Q: What does ML-r2SCAN+rVV10 give for GaP(110) (F-43m)/Mg2Ge(110) (Fm-3m) (remark: this method failed a lab check)?
A: The ideal work of separation is 1.1 J m-2.